Machine-learning estimates, not calculations

Fm-3m La(111) on R-3m RbTbS2(10-14)
functional: ML-predicted r2SCAN+rVV10
remark: this method failed a lab check: work of separation
work of interfacial separation: 1.23 J m⁻²

tetragonal NbAs(001)/tetragonal KInTe2(211) junction
functional: ML-predicted r2SCAN+rVV10
remark: this method failed a lab check: work of separation
work of interfacial separation: 1.92 J m⁻²

Pm-3n Nb3Sn(111) on R-3m La2GeI2(0001)
functional: ML-predicted r2SCAN+rVV10
remark: this method failed a lab check: work of separation
work of interfacial separation: 0.8 J m⁻²

cubic NdSe(100)/rhombohedral Ti2O3(01-12) junction
functional: ML-predicted r2SCAN+rVV10
work of interfacial separation: 1.31 J m⁻²